# A fitted model's guesses for materials that may not exist (not first-principles results)

ML-hybrid DFT (HSE06) predicts that C$_{20}$H$_{26}$N$_4$O$_6$S$_2$ (space group P$\bar{1}$, #2) has an ε$_∞$ of 2.8.

ML-DFT (r2SCAN) predicts that Ga$_3$Ru (space group P4$_2$/mnm, #136) has an ε$_∞$ of 19.

ML-DFT (r2SCAN) gives Ca$_2$As$_2$O$_7$ (calcium pyroarsenate) (space group Fd$\bar{3}$m, #227) an ε$_∞$ of 4.5.

ML-r2SCAN and r2SCAN+rVV10 gives HgC$_{12}$N$_6$H$_8$Cl$_2$ (space group P$\bar{1}$, #2) an ε$_∞$ of 3.4.